Estimates for ideal, clean interfaces

ML-predicted r2SCAN+rVV10 predicts that cubic MgS(100)/hexagonal ZnO(101̄0) has a work of separation of 0.95 J/m².
ML-predicted r2SCAN+rVV10 gives rhombohedral Ti₅Al₂C₃(0001)/hexagonal TiB₂(101̄2) a work of separation of 4.71 J/m².
ML-predicted r2SCAN+rVV10 gives rhombohedral Bi(011̄2)/tetragonal Fe₂B(211) a work of separation of 2.06 J/m².
ML-predicted r2SCAN+rVV10 gives cubic RuAl(100)/tetragonal CsAgO(110) (remark: this method failed a lab check: work of separation) a work of separation of 1.28 J/m².
ML-predicted r2SCAN+rVV10 predicts that cubic NaCl(110)/orthorhombic CaZrO₃(001) has a work of separation of 1 J/m².
ML-predicted r2SCAN+rVV10 gives Pnma GeS(100) on Fddd RuGa2(010) a work of separation of 1.18 J/m².
ML-predicted r2SCAN+rVV10 gives orthorhombic antiperovskite Ba₃GeO(010)/cubic RbI(110) a work of separation of 0.47 J/m².
ML-predicted r2SCAN+rVV10 predicts that P21/m TaSe3(001) on R-3 Mo3Te4(11-20) has a work of separation of 0.4 J/m².
ML-predicted r2SCAN+rVV10 predicts that cubic Laves phase MgCu₂(100)/monoclinic HfZrO₄(001) [ferroelectric hafnia (100)] (remark: this method failed a lab check: work of separation) has a work of separation of 1.64 J/m².
ML-predicted r2SCAN+rVV10 gives cubic CuI(110)/tetragonal SrS₂(001) a work of separation of 0.62 J/m².
ML-predicted r2SCAN+rVV10 predicts that R-3m CuGaO2(01-12) on Pbcm CaNb2O4(100) has a work of separation of 1.26 J/m².
ML-predicted r2SCAN+rVV10 predicts that cubic ScPt(111)/hexagonal BN(0001) (remark: this method failed a lab check: work of separation) has a work of separation of 0.52 J/m².
ML-predicted r2SCAN+rVV10 gives cubic MgAu(111)/rhombohedral YOF(011̄2) (remark: this method failed a lab check: work of separation) a work of separation of 0.95 J/m².
ML-predicted r2SCAN+rVV10 gives Pnnm PtO2(010) on P-3m1 La2O2S(01-11) a work of separation of 0.93 J/m².
ML-predicted r2SCAN+rVV10 predicts that FeB-type TiB(210)/β-BeO₂H₂(001) (remark: this method failed a lab check: work of separation) has a work of separation of 1.46 J/m².
ML-predicted r2SCAN+rVV10 gives the Pd(001)/Pd₂Si(112̄1) interface (remark: this method has passed no lab check, and failed one on pairs that react) a work of separation of 3.64 J/m².